Predictions of a model fitted to DFT for known or invented materials

With ML-r²SCAN+rVV10 with HSE06 band edges, we obtain for Si on Ga's site in Al8InGaSb3P7 in I-42d (in the growth that favours it most) (remark: further charges may be stable) a formation energy ΔEf with the Fermi level at the center of the bandgap of 0.3 eV.
Calculations on crystalline IrSc/ZrO2 with ML-r²SCAN (remark: a learned potential made the glass) yield a W_sep (unrelaxed) of 4.6 J/m^2.